Surrogate-model predictions

* HfO2 (Pca21), Be on Hf's site next to interstitial O: ML-predicted HSE binding energy (positive if they attract) (Be_Hf(+1) + O_i(0) → Be_Hf–O_i(+1)) 2.06 eV
* 4H-silicon carbide (#186), Al on the Si site neighboring Zn on the Si site: ML-predicted HSE binding energy (positive if they attract) (Al_Si(-1) + Zn_Si(-1) → Al_Si–Zn_Si(-2)) -0.32 eV